## Hf5P2Bi2 (Cmce)
ML-r²SCAN results
width of the photon-energy range with hyperbolic dispersion: 0.000 eV

## Sn4IrPd4Rh (Cmmm)
ML-r²SCAN results
width of the photon-energy range with hyperbolic dispersion: 0.000 eV

## Mg7Zr8Ti12Ni (Cmmm)
ML-r²SCAN results
width of the photon-energy range with hyperbolic dispersion: 0.000 eV

## ZrY2Ga (P4/mmm)
ML-r²SCAN results
width of the photon-energy range with hyperbolic dispersion: 0.000 eV

## YSiAl3 (Cmmm)
ML-r²SCAN results
width of the photon-energy range with hyperbolic dispersion: 0.000 eV

## Mn3Pd7 (C2/m)
ML-r²SCAN results
width of the photon-energy range with hyperbolic dispersion: 0.000 eV

## Co5Pt6Ge (Cmmm)
ML-r²SCAN results
width of the photon-energy range with hyperbolic dispersion: 0.000 eV

## LaVNi2Pd3Au15 (Amm2)
ML-r²SCAN results
width of the photon-energy range with hyperbolic dispersion: 0.000 eV

## CuPdRh2O6 (Cmmm)
ML-r²SCAN+U results
width of the photon-energy range with hyperbolic dispersion: 0.000 eV

## CaMgGaGe4Rh3 (P4mm)
ML-r²SCAN results
width of the photon-energy range with hyperbolic dispersion: 0.000 eV

## Mg15Ni12Sn2Sb (P-3m1)
ML-r²SCAN results
width of the photon-energy range with hyperbolic dispersion: 0.000 eV

## CaMg5Pd2 (Immm)
ML-r²SCAN results
width of the photon-energy range with hyperbolic dispersion: 0.000 eV

## CaRh4As3 (P4/mmm)
ML-r²SCAN results
width of the photon-energy range with hyperbolic dispersion: 0.000 eV

## Ni5PtSn2 (Pbam)
ML-r²SCAN results
width of the photon-energy range with hyperbolic dispersion: 0.000 eV

## Cu3PtAg2 (Cmmm)
ML-r²SCAN results
width of the photon-energy range with hyperbolic dispersion: 0.000 eV

## Sr2In3Al (Fmmm)
ML-r²SCAN results
width of the photon-energy range with hyperbolic dispersion: 0.000 eV

## Mg4In7Se (C2/m)
ML-r²SCAN results
width of the photon-energy range with hyperbolic dispersion: 0.000 eV

## CaPt2B2C (I4/mmm)
ML-r²SCAN results
width of the photon-energy range with hyperbolic dispersion: 0.000 eV

## AuNiAs2 (Cmmm)
ML-r²SCAN+rVV10 results
width of the photon-energy range with hyperbolic dispersion: 0.000 eV

## Sr10Zn3In2Ag3Pt2 (P21/m)
ML-r²SCAN results
width of the photon-energy range with hyperbolic dispersion: 0.000 eV

## yttrium iridate (Y2Ir2O7) (P31m)
ML-r²SCAN results
width of the photon-energy range with hyperbolic dispersion: 0.076 eV

## Mg2Cr4Pd5 (Immm)
ML-r²SCAN results
width of the photon-energy range with hyperbolic dispersion: 0.000 eV

## La2Cu2Ti (C2/m)
ML-r²SCAN results
width of the photon-energy range with hyperbolic dispersion: 0.000 eV

## HoAuY (Pnma)
ML-r²SCAN results
width of the photon-energy range with hyperbolic dispersion: 0.000 eV